Neither calculated nor measured, every value below is a machine-learned model's estimate of what the named method would find. Some random noise has been added.

For the relaxed work of separation (cost per unit area of detaching the film, with the impurity on the more favourable face) for Cd(0001) on tetragonal zirconia-type HfO2(001) with Ti at 13.5 atoms per nm² trapped beneath the film (remark: this method failed a lab check: a work of adhesion's change between two substrates), the ML-estimated r2SCAN+rVV10 value is 2.1 J/m².
If ML-estimated r2SCAN is used for an interface holding S impurities at 5.6e14 cm⁻² between Fe(110) and rock salt-type TiN(001) (remark: not checked against measurements), the resulting interfacial work of separation is 0.5 J/m2.
The relaxed separation work obtained with ML-estimated r2SCAN for Na(110) on LaAlO3(11-20) (rhombohedral perovskite structure) with Cl at 11.1 atoms per nm² between them (remark: not checked against measurements) is 0.57 J/m2.
For the Bi(0001)/rock salt-type MgO(001) interface after the addition of 2.8 atoms of S per square nanometre (remark: not checked against measurements), the relaxed adhesion energy (work per area to split the interface, minimized over which surface keeps the impurity) at the ML-estimated r2SCAN level of theory is 0.2 J/m².
For Ba(110) deposited over 1.1e15 atoms/cm² of Si on Sc2O3(110) (bixbyite structure) (remark: this method failed a lab check: a work of adhesion's change between two substrates), the relaxed separation energy per unit area expected from ML-estimated r2SCAN+rVV10 is 0.78 J/m².
For an overlayer of Ir(001) on Ga2O3(100) (β-gallia structure) with O at a coverage of 3/4 ML at the buried interface (remark: this method failed a lab check: a work of adhesion's change between two substrates), we find the ML-estimated r2SCAN+rVV10 interfacial work of separation (both surfaces relaxed, impurity retained by the one that binds it more strongly) to be about 0.4 J/m2.
The short answer is that the ML-estimated r2SCAN relaxed separation energy per unit area for IrO2(110) (rutile structure) coated with Au(001), with O at 8.8 atoms per nm² at the boundary (remark: not checked against measurements) is 1.4 J/m².
The value we adopt for the ML-estimated r2SCAN+rVV10 relaxed work of separation (impurity left on the energetically preferred surface) of In(101) deposited over S at a coverage of 0.43 ML on Ta-ended TaN(0001) (tungsten carbide structure) (remark: this method has passed no lab check, and failed one on pairs that react) is about 1.65 J/m².
Using ML-estimated r2SCAN+rVV10, we find that the relaxed work of adhesion for CuAu(101) on tugarinovite-type MoO2(-101) with Cr impurities at 7.4e14 cm⁻² between them (remark: this method has passed no lab check, and failed one on pairs that react) is 2.2 J/m2.
For the Ta(110)/spinel-type MgAl2O4(001) boundary decorated with a sheet density of 3.1e14 H atoms per cm² (remark: this method failed a lab check: a work of adhesion's change between two substrates), the relaxed interfacial work of separation at the ML-estimated r2SCAN+rVV10 level of theory is 0.9 J/m2.
With exchange and correlation described by ML-estimated r2SCAN, the work of separation (relaxed, with the impurity staying on whichever surface gives the lower energy) for Pd(001)/MoC(10-10) (tungsten carbide structure) with 2.7 S atoms per square nanometre between film and substrate (remark: not checked against measurements) is 2.15 J/m².
